Properties predicted by machine learning for possibly hypothetical materials.

monolayer HfSe2 on Au(111) by ML-r2SCAN+rVV10 -> rigid work of separation 0.58 J/m²
WSi2N4 monolayer supported on Ca2N by ML-r2SCAN+rVV10 -> rigid work of separation 0.77 J/m²
monolayer Bi2Te3 on Bi(01-12) by ML-r2SCAN+rVV10 -> rigid work of separation 0.35 J/m²
MoTe2 monolayer supported on VTe2 by ML-r2SCAN+rVV10 -> rigid work of separation 0.31 J/m²
PdS2 monolayer supported on NiSi2(111) by ML-r2SCAN+rVV10 -> rigid work of separation 1.06 J/m²
PtTe2 monolayer supported on Pd(111) by ML-r2SCAN+rVV10 -> rigid work of separation 1.93 J/m²
GeSe monolayer supported on Zn(10-10) by ML-r2SCAN+rVV10 -> rigid work of separation 0.56 J/m²
monolayer SnSe2 on Ru(10-10) by ML-r2SCAN+rVV10 -> rigid work of separation 6.08 J/m²
SnSe2 monolayer supported on Pt(100) by ML-r2SCAN+rVV10 -> rigid work of separation 3.19 J/m²
ZrS3 monolayer supported on RhTe2 by ML-r2SCAN+rVV10 -> rigid work of separation 0.28 J/m²
GaTe monolayer supported on Hf(10-10) by ML-r2SCAN+rVV10 -> rigid work of separation 3.92 J/m²
HfS2 monolayer supported on Au(100) by ML-r2SCAN+rVV10 -> rigid work of separation 0.63 J/m²